{"compound": "As2 Ge1 S4(2 1 0) surface", "space_group": "P21/c, No. 14", "system": "from the bulk band edges", "method": "ML-HSE", "IP [eV]": 6.3}
{"compound": "La4 Ni3 Pb4", "space_group": "R3, No. 146", "method": "ML-r²SCAN", "shear modulus of elasticity [GPa]": 22}
{"compound": "Ca4 Ni1 Sn8", "space_group": "Pmm2, No. 25", "method": "ML-r²SCAN", "estimated band gap [eV]": 0.0}
{"compound": "Bi(0001) on Mo2C(101)", "method": "ML-r2SCAN+rVV10", "remark": "this method failed a lab check", "work of separation (WoS) [J/m^2]": 1.7}
{"compound": "Ca2 N2 Sn1", "space_group": "Cmc21, No. 36", "method": "ML-r2SCAN+rVV10", "average electron effective mass [m_e]": 0.5}
{"compound": "LaRhPN", "space_group": "P4/nmm", "method": "ML-GGA-PBEsol", "incompressibility [GPa]": 172}
{"compound": "amorphous Zr0.7Nb0.3O1.31N0.56/Si", "method": "ML-r2SCAN with hybrid band edges", "remark": "a learned potential made the glass; this method failed a lab check", "conduction band discontinuity ΔE_c (positive if higher in Zr0.7Nb0.3O1.31N0.56) [eV]": 0.2}
{"compound": "ErCu2In", "space_group": "Fm-3m", "method": "ML-r²SCAN", "E_f [eV/atom]": -0.4}
{"compound": "In3Mg2Au3Sn", "space_group": "Amm2", "method": "ML-r²SCAN", "shear modulus of elasticity [GPa]": 24}
{"compound": "Ca2 P2 Zn1", "space_group": "Cmc21, No. 36", "method": "ML-r²SCAN", "ε_inf": 8}
{"compound": "cubic RbF(100)/hexagonal InN(0001)A heterojunction", "method": "ML-r2SCAN+rVV10 with HSE06 band edges", "valence band discontinuity ΔE_v (positive if higher in RbF) [eV]": -4.4}
{"compound": "Hf3 Ir2 Mn1 Pd6", "space_group": "I41/amd, No. 141", "method": "ML-r²SCAN", "incompressibility [GPa]": 198}
{"compound": "Ni2 Sr2 Zn1", "space_group": "Immm, No. 71", "method": "ML-r²SCAN", "electrical resistivity at 300 K [uOhm cm]": 19}
{"compound": "Hg0.6875Zn0.1875Cd0.125Te/Cd0.6875Hg0.3125Te heterostructure on CdTe(001)", "method": "ML-HSE06 with spin–orbit coupling", "remark": "this method failed a lab check", "conduction band discontinuity ΔE_c (positive if higher in Hg0.3125Cd0.6875Te) [eV]": 0.4}
{"compound": "Gd5 O12 Ru2", "space_group": "C2/m, No. 12", "system": "neutral missing gadolinium atom (VGd), Gd-rich regime", "method": "ML-r²SCAN", "energy of formation [eV]": 12.3}
{"compound": "Br4 S1 Tl6", "space_group": "P4/mnc, No. 128", "method": "ML-r2SCAN+rVV10", "effective hole mass [m_e]": 0.4}